double perovskite CaO6Sr2Te, calculated at 300 K by ML-r²SCAN+rVV10 → heat capacity weighted anharmonic linewidth percent of frequency 2.6
Al3Ca9Na9P8Sb4 (P2_1), calculated at 300 K by ML-DFT (r2SCAN) → heat capacity weighted anharmonic linewidth percent of frequency 3.3
AgO6SbTi (C2/c), calculated at 300 K by ML-DFT (r2SCAN) → heat capacity weighted anharmonic linewidth percent of frequency 1.7
In2TeSe2 (R3m), at 300 K by ML-r²SCAN+rVV10 → heat capacity weighted anharmonic linewidth percent of frequency 3.0
Cs3Na3Zn2Cl12 (Pccm), at 300 K by ML-r²SCAN+U+rVV10 → heat capacity weighted anharmonic linewidth percent of frequency 7.6
ordered Hg0.5Mg0.5S (R3m), calculated at 300 K by ML-r²SCAN+rVV10 → heat capacity weighted anharmonic linewidth percent of frequency 4.0
Zn3CrNiWO9 (P21/c), at 300 K by ML-r²SCAN+U → heat capacity weighted anharmonic linewidth percent of frequency 3.5
As2AuHgRb (Pcca), calculated at 300 K by ML-r²SCAN+rVV10 → heat capacity weighted anharmonic linewidth percent of frequency 3.9
Ba2F2O3Pd (Pnma), calculated at 300 K by ML-DFT (r2SCAN) → heat capacity weighted anharmonic linewidth percent of frequency 3.2
ordered BaCuBSe1.5S1.5 (P6_3mc), calculated at 300 K by ML-DFT (r2SCAN) → heat capacity weighted anharmonic linewidth percent of frequency 4.6
RaSr2CaSe4 (P2/m), at 300 K by ML-r²SCAN+rVV10 → heat capacity weighted anharmonic linewidth percent of frequency 1.6
Al3O24Pd4Re4Sb (P-1), calculated at 300 K by ML-r²SCAN+U → heat capacity weighted anharmonic linewidth percent of frequency 1.7
AgBaNpTe3 (R3), calculated at 300 K by ML-r²SCAN+rVV10 → heat capacity weighted anharmonic linewidth percent of frequency 3.0
F4FrLi2 (P4_2/mcm), calculated at 300 K by ML-DFT (r2SCAN) → heat capacity weighted anharmonic linewidth percent of frequency 7.1
HoMnO4 (I4_1/amd), calculated at 300 K by ML-DFT (r2SCAN) → heat capacity weighted anharmonic linewidth percent of frequency 2.0
ordered Mg0.5Zn0.5CoSO (P-1), calculated at 300 K by ML-r²SCAN+rVV10 → heat capacity weighted anharmonic linewidth percent of frequency 1.8
NiZn2F6 (P-31m), at 300 K by ML-DFT (r2SCAN) → heat capacity weighted anharmonic linewidth percent of frequency 2.4
Ba2Ca2OP2 (I4/mmm), calculated at 300 K by ML-r²SCAN+rVV10 → heat capacity weighted anharmonic linewidth percent of frequency 2.6
ordered Ba2.5Sr5Ca1.5MgS10 (P2/m), calculated at 300 K by ML-r²SCAN+rVV10 → heat capacity weighted anharmonic linewidth percent of frequency 2.7
Ca4Sc4AlGa3S16 (R-3m), at 300 K by ML-DFT (r2SCAN) → heat capacity weighted anharmonic linewidth percent of frequency 1.5
Mg4Ga6O12Te (I-43m), at 300 K by ML-DFT (r2SCAN) → heat capacity weighted anharmonic linewidth percent of frequency 1.1
InS6Sc2Y (R3), calculated at 300 K by ML-DFT (r2SCAN) → heat capacity weighted anharmonic linewidth percent of frequency 2.5
As2MgZn2 (P-3m1), calculated at 300 K by ML-DFT (r2SCAN) → heat capacity weighted anharmonic linewidth percent of frequency 5.1
Hg2MnS4Sn (I-42m), calculated at 300 K by ML-DFT (r2SCAN) → heat capacity weighted anharmonic linewidth percent of frequency 6.0
Be2Cl10CsFrMg2 (P-1), calculated at 300 K by ML-r²SCAN+rVV10 → heat capacity weighted anharmonic linewidth percent of frequency 5.7
HfNa8Sb4 (Fd-3m), calculated at 300 K by ML-r²SCAN+rVV10 → heat capacity weighted anharmonic linewidth percent of frequency 3.2
CoH2Pb2C6O18 (C2/c), calculated at 300 K by ML-DFT (r2SCAN) → heat capacity weighted anharmonic linewidth percent of frequency 5.8
Pb3Si2B6O16 (P-1), at 300 K by ML-DFT (r2SCAN) → heat capacity weighted anharmonic linewidth percent of frequency 2.7
Ba14Bi2Gd7Nb7O45 (P2_1/c), calculated at 300 K by ML-DFT (r2SCAN) → heat capacity weighted anharmonic linewidth percent of frequency 5.4
Bi25O40V (C2), calculated at 300 K by ML-DFT (r2SCAN) → heat capacity weighted anharmonic linewidth percent of frequency 7.0
La2IrVO6 (R-3), at 300 K by ML-r²SCAN+U → heat capacity weighted anharmonic linewidth percent of frequency 3.4
B2O5Pd (C2/c), calculated at 300 K by ML-r²SCAN+U → heat capacity weighted anharmonic linewidth percent of frequency 1.2